These calculated values have been blurred a little, so none is exact

{"formula": "HfZrO4", "sg": "Pc", "case": "F on O's site next to F on O's site, an ordered alloy", "xc": "approximate DFT-HSE06", "binding energy (F_O^{+} + F_O^{+} -> (F_O–F_O)^{2+}, positive = bound) [eV]": 0.02}
{"formula": "diamond (C)", "case": "Sn_C-N_C", "xc": "approximate DFT-HSE06", "binding energy (N_C^{-} + Sn_C^{0} -> (N_C–Sn_C)^{-}, positive = bound) [eV]": 2.49}